Surrogate-model predictions

Within ML-estimated r2SCAN+rVV10, Fm-3m Ag(111) on Fd-3m LuIr2(110) is found to have an interface separation energy of 2.68 J/m2.

R-3m CaGa2As2(10-14) on R-3m RbLuO2(10-14) was studied in ML-estimated r2SCAN+rVV10, where its interface separation energy equals 0.74 J/m2.

Within ML-estimated r2SCAN+rVV10, tetragonal CuGaSe2(101) with an orthorhombic Ba2ZnAs2(110) overlayer is found to have an interface separation energy of 0.82 J/m2.

L12 ThRh3(110) with a L10 MnPt(001) overlayer was studied in ML-estimated r2SCAN+rVV10, where its interface separation energy equals 4.63 J/m2.

trigonal MgAl2C2(10-11) with a trigonal MgO2H2(0001) overlayer was studied in ML-estimated r2SCAN+rVV10, where its interface separation energy equals 0.77 J/m2.

P4/mmm MnAl(001) on F-43m BN(110) was studied in ML-estimated r2SCAN+rVV10 (remark: this method failed a lab check: work of separation), where its interface separation energy equals 2.19 J/m2.

Pnnm Pd2B(110) on I-42d CuAlSe2(101) was studied in ML-estimated r2SCAN+rVV10 (remark: this method failed a lab check: work of separation), where its interface separation energy equals 1.15 J/m2.

F-43m GaSb(100) on R-3m Ca2PI(10-14) was studied in ML-estimated r2SCAN+rVV10, where its interface separation energy equals 0.95 J/m2.

tetragonal K2PtCl4(201) with a tetragonal PtS(101) overlayer was studied in ML-estimated r2SCAN+rVV10, where its interface separation energy equals 0.49 J/m2.

R3m BaTiO3(11-20) on Fd-3m MgAl2O4(110) was studied in ML-estimated r2SCAN+rVV10, where its interface separation energy equals 2.63 J/m2.

L12 Ni3Si(100) with a TaN(10-10) (P-62m) overlayer was studied in ML-estimated r2SCAN+rVV10, where its interface separation energy equals 4.63 J/m2.

Within ML-estimated r2SCAN+rVV10, hexagonal ZnS(0001)A with a cubic Nb3Pt(111) overlayer (remark: this method failed a lab check: work of separation) is found to have an interface separation energy of 2.7 J/m2.

cubic GaSb(100) with a tetragonal CuAu(001) overlayer was studied in ML-estimated r2SCAN+rVV10 (remark: this method failed a lab check: work of separation), where its interface separation energy equals 2.1 J/m2.

CuZn(110) on Mo5Si3(101) (W5Si3 structure) was studied in ML-estimated r2SCAN+rVV10 (remark: this method has passed no lab check, and failed one on pairs that react), where its work of interfacial separation per unit area equals 3.14 J/m2.

Within ML-estimated r2SCAN+rVV10, Pm-3m SrHg(100) on P4/mmm MnIr(101) is found to have an interface separation energy of 2.27 J/m2.

trigonal Sc2C(0001) with a hexagonal Nb3S4(11-20) overlayer was studied in ML-estimated r2SCAN+rVV10, where its interface separation energy equals 2.47 J/m2.